Estimates, from a fitted model

ML-estimated Debye temperature [K]:
Ga41Ir8 287
Pb4Pd7As6 186
Mg₀.₉₆Sc₀.₀₄ 404
Fe₀.₈₆Co₀.₁₄B 706
Fe2Os2O7 477
Ba₂CoO₂V₂S₂ 299
CuRh2Se3.88Te0.12 195
LaBPO₀.₉₄F₀.₀₆ 362